Neural-network predictions for possibly hypothetical materials.

Calculations on Na2ZnInF8 [P2/m] with ML-DFT-r2SCAN yield a valence-band hole effective mass of 11.9 m₀.
With ML-r²SCAN+rVV10, we obtain for double perovskite Ba2ScSbO6 a valence-band hole effective mass of 2.03 m₀.
Calculations on KSrBiSe3 (potassium strontium bismuth selenide) [P21/m] with ML-r²SCAN+rVV10 yield a valence-band hole effective mass of 1.61 m₀.
With ML-r²SCAN+U, we obtain for KCuAlO3 [Pmma] a valence-band hole effective mass of 3.4 m₀.
Calculations on LiCa2YSe4 [P2/m] with ML-HSE06 with spin-orbit coupling where it matters, averaged at 300 K, over all directions yield a ⟨mh*⟩ (HSE06) of 0.81 m₀.
With ML-DFT-r2SCAN, we obtain for Cd2ZnCrO6 [R3] a valence-band hole effective mass of 2.23 m₀.
Calculations on As1 Hg1 Na4 P1 [R3m] with ML-r²SCAN+rVV10 yield a valence-band hole effective mass of 1.11 m₀.
Calculations on BiAuF6 (bismuth gold fluoride) [P41212] with ML-DFT-r2SCAN yield a valence-band hole effective mass of 2.04 m₀.